Task: estimate the ML-DFT-r2SCAN result for a neutral Sc vacancy in ScZr4Te8 (R-3m) (Sc-rich).
Answer: unrelaxed defect formation energy 1.99 eV

Q: What does ML-DFT-r2SCAN give for neutral V$_\text{O}$ in Fe$_2$O$_6$Te (P321, No. 150) (O-rich limit)?
A: The unrelaxed defect formation energy is 3.64 eV.

Q: What does ML-DFT-r2SCAN give for a neutral Cu vacancy in AgCuIn2S4 (I-4) (Cu-rich)?
A: The unrelaxed defect formation energy is 0.86 eV.

Q: What does ML-r²SCAN+rVV10 give for a neutral In vacancy in In2SbP (P-4m2) (In-rich)?
A: The unrelaxed defect formation energy is 3.82 eV.

Q: What does ML-DFT-r2SCAN give for a neutral Sr vacancy in Sr4La2Cu6O13 (Fmmm) (Sr-rich)?
A: The unrelaxed defect formation energy is 8.4 eV.

Q: What does ML-DFT-r2SCAN give for neutral V$_\text{Tb}$ in BiTb (Fm-3m, No. 225) (Tb-rich limit)?
A: The unrelaxed defect formation energy is 4.35 eV.

Task: estimate the ML-DFT-r2SCAN result for a neutral Y vacancy in YVB4 (Pbam) (Y-rich).
Answer: unrelaxed defect formation energy 6.0 eV

Task: estimate the ML-DFT-r2SCAN result for neutral V$_\text{Ru}$ in Ru$_2$Si$_2$Y (I4/mmm, No. 139) (Ru-rich limit).
Answer: unrelaxed defect formation energy 2.76 eV

Task: estimate the ML-DFT-r2SCAN result for neutral V$_\text{Cu}$ in Cu$_3$Ga (Pm-3m, No. 221) (Cu-rich limit).
Answer: unrelaxed defect formation energy 0.70 eV

Q: What does ML-DFT-r2SCAN give for neutral V$_\text{N}$ in NNb$_2$S (P6$_3$/mmc, No. 194) (N-rich limit)?
A: The unrelaxed defect formation energy is 2.45 eV.

Q: What does ML-DFT-r2SCAN give for neutral V$_\text{La}$ in As$_4$La$_3$Rh$_4$ (Immm, No. 71) (La-rich limit)?
A: The unrelaxed defect formation energy is 4.79 eV.

Task: estimate the ML-DFT-r2SCAN result for a neutral O vacancy in LaScO3 (Pnma) (O-rich).
Answer: unrelaxed defect formation energy 6.9 eV

Task: estimate the ML-DFT-r2SCAN result for neutral V$_\text{Se}$ in MnRbSe$_8$Y$_4$ (Cm, No. 8) (Se-rich limit).
Answer: unrelaxed defect formation energy 2.83 eV

Q: What does ML-r²SCAN+rVV10 give for a neutral Be vacancy in Hg2BeTe3 (Cmc21) (Be-rich)?
A: The unrelaxed defect formation energy is 2.19 eV.

Q: What does ML-r²SCAN+U give for neutral v$_\text{O}$ in O$_5$Sn$_2$V (C2/m, No. 12) (O-rich limit)?
A: The unrelaxed defect formation energy is 4.32 eV.

Q: What does ML-DFT-r2SCAN give for a neutral Ni vacancy in Ce3Pu2Ni6P2N6 (P-4m2) (Ni-rich)?
A: The unrelaxed defect formation energy is 0.84 eV.

Task: estimate the ML-DFT-r2SCAN result for neutral V$_\text{Ge}$ in GeOs (P2$_1$3, No. 198) (Ge-rich limit).
Answer: unrelaxed defect formation energy 2.99 eV

Task: estimate the ML-r²SCAN+U result for neutral v$_\text{Ni}$ in N$_3$NiV (R-3c, No. 167) (Ni-rich limit).
Answer: unrelaxed defect formation energy 2.89 eV

Task: estimate the ML-DFT-r2SCAN result for neutral V$_\text{Sn}$ in Ba$_2$O$_4$Sn (Cmce, No. 64) (Sn-rich limit).
Answer: unrelaxed defect formation energy 11.6 eV

Task: estimate the ML-DFT-r2SCAN result for neutral V$_\text{Y}$ in NiTe$_2$Y (P4/nmm, No. 129) (Y-rich limit).
Answer: unrelaxed defect formation energy 4.04 eV

Q: What does ML-DFT-r2SCAN give for a neutral N vacancy in SnGeN2 (Pna21) (N-rich)?
A: The unrelaxed defect formation energy is 2.53 eV.

Q: What does ML-DFT-r2SCAN give for a neutral Ag vacancy in ZrAgInSn (Pmmm) (Ag-rich)?
A: The unrelaxed defect formation energy is 0.62 eV.

Task: estimate the ML-DFT-r2SCAN result for neutral V$_\text{Pd}$ in LaMg$_2$Pd (Cmcm, No. 63) (Pd-rich limit).
Answer: unrelaxed defect formation energy 2.39 eV

Task: estimate the ML-DFT-r2SCAN result for neutral V$_\text{Sc}$ in AgO$_2$Sc (P6$_3$/mmc, No. 194) (Sc-rich limit).
Answer: unrelaxed defect formation energy 14.8 eV

Task: estimate the ML-DFT-r2SCAN result for neutral V$_\text{Ge}$ in Fe$_6$GeSn (P4/mmm, No. 123) (Ge-rich limit).
Answer: unrelaxed defect formation energy 2.58 eV

Task: estimate the ML-DFT-r2SCAN result for a neutral F vacancy in Ca3Sc(CO3)F7 (Cmcm) (F-rich).
Answer: unrelaxed defect formation energy 6.9 eV

Task: estimate the ML-DFT-r2SCAN result for a neutral nickel-site vacancy in Ni2NdGe2 (No. 139) (Ni-rich conditions).
Answer: unrelaxed defect formation energy 1.03 eV

Q: What does ML-r²SCAN+rVV10 give for a neutral H vacancy in C12H8CdN8Pt2 (P-1) (H-rich)?
A: The unrelaxed defect formation energy is 2.52 eV.

Task: estimate the ML-r²SCAN+rVV10 result for neutral V$_\text{Pb}$ in GePb$_7$S$_8$ (Fm-3m, No. 225) (Pb-rich limit).
Answer: unrelaxed defect formation energy 1.70 eV

Task: estimate the ML-DFT-r2SCAN result for neutral V$_\text{Sc}$ in Heusler GaPd$_2$Sc (Sc-rich limit).
Answer: unrelaxed defect formation energy 2.99 eV

Task: estimate the ML-r²SCAN+rVV10 result for neutral V$_\text{Mg}$ in MgS$_2$ (Pa-3, No. 205) (Mg-rich limit).
Answer: unrelaxed defect formation energy 5.9 eV

Q: What does ML-r²SCAN+U give for neutral V$_\text{Mg}$ in Cu$_3$Ga$_2$MgSe$_8$ (R-3m, No. 166) (Mg-rich limit)?
A: The unrelaxed defect formation energy is 4.39 eV.